Estimates, from a fitted model

Columns: ML-estimated Debye temperature [kelvin]; ML-estimated bulk modulus B [gigapascals]; ML-estimated thermal conductivity k [W/(m K)]
MgV4Br10O6 is 168, 14.9, 1.29
V0.75Ta0.25 (#229) is 303, 164, 23.3
BaClSe3 is 174, 26.2, 0.63
Cl2NiO6 is 310, 28.1, 2.93
TiGeBr is 247, 33.2, 2.39
Co1.8Fe0.2CrGa is 397, 191, 8.1
HfLi2Pb2 is 191, 53, 12.3
CePt2 is 223, 159, 9.7
Mn3P6Rh20 is 326, 220, 12.2
Na0.6Al0.98Si1.4Ga0.014 is 407, 55, 5.1
ZrTe3H8 is 198, 16.5, 2.45
As4Hf2NiPd3V is 254, 139, 1.61
Al4RuLaSi2 (#123) is 427, 104, 16.8
NaLuW2O8 is 315, 117, 2.85
K0.88V3O0.4S3.6 is 315, 55, 2.24
Sr2CuTe0.19W0.81O6 is 368, 137, 2.35
NiCdS2 is 267, 70, 2.55
VS1.2O0.8 (#164) is 354, 57, 4.27
ZrTiTaNbMn (#229) is 281, 142, 15.2
Ta0.97W0.03 is 261, 203, 46.6
P4/nmm LaCu0.9409Pd0.0291Sb2 is 231, 72, 15.4
Ti6Al2Cu3O18 is 593, 165, 2.55
Cd0.8Sn0.2 is 133, 49.4, 53
LaNi2P0.34Ge1.66 is 327, 115, 14.1